These calculated values have been blurred a little, so none is exact

Crystal & Space group & Case & Functional & Remark & Result \\
\hline
4H-SiC & - & nearest-neighbor pair of a missing silicon atom and arsenic at a silicon site & approximate HSE06 & As_Si–v_Si(0) can rearrange into a lower defect; As_Si–v_Si can rearrange into a lower defect & transition level above valence band (0/-1) 1.81 eV \\
monoclinic HfO2 & P21/c & Y at a Hf site beside Sn substituting for Hf & approximate HSE06 & - & transition level above valence band (0/-1) 0.73 eV \\
bixbyite In2O3 & Ia-3 & Mg on In's site next to Zn on In's site & approximate HSE06 & - & (0/-2) level measured from the valence band maximum 1.03 eV \\
h-BN & P63/mmc & Al occupying one B site as a nearest neighbour of a single N atom replacing B & approximate HSE06 & - & location of ε(+1/0) above the valence band edge 3.18 eV \\
α-Al2O3 & - & Y substituting for Al immediately neighbouring the Cl_O substitutional defect & approximate HSE06 & the host may rearrange around Cl_O–Y_Al(-1) & ε(+1/-1) referenced to the valence band edge 7.76 eV \\
monoclinic ZrO2 & - & substitutional Ca on the Zr site and Ca occupying one Zr site on neighbouring sites & approximate HSE06 & the host may rearrange around Ca_Zr–Ca_Zr(-1); the host may rearrange around Ca_Zr–Ca_Zr(-2) & (-1/-2) level measured from the valence band maximum 1.1 eV \\
wurtzite GaN & - & Si_Ga-V_N complex & approximate HSE06 & - & +1/0 level, VBM-referenced 3.17 eV \\
ZB GaAs & - & S on As's site next to Te on As's site & approximate HSE06 & the host may rearrange around S_As–Te_As(0) & ε(+2/0) above the valence band maximum 1.5 eV \\
low quartz (SiO2) & - & Hf substituting for Si in the first coordination shell of one Li atom in an interstitial position & approximate HSE06 & the host may rearrange around Hf_Si–Li_i(-1) & location of ε(+1/-1) above the valence band edge 6.54 eV \\
zinc-blende InP & F-43m & Si on In's site next to a vacancy of In & approximate HSE06 & Si_In–v_In can rearrange into a lower defect & transition level above valence band (-1/-2) 0.76 eV \\
HfZrO4 & Pc & O monovacancy in the first coordination shell of the F_O substitutional defect, an ordered alloy & approximate HSE06 & - & +3/+2 level relative to the VBM 3.79 eV \\
B4 ZnO & - & Zn monovacancy immediately neighbouring F occupying one O site & approximate HSE06 & - & ε(+1/0) referenced to the valence band edge 0.33 eV \\
diamond cubic Si & Fd-3m & S_Si-O_i complex & approximate HSE06 & - & transition level above valence band (+2/+1) 0.28 eV \\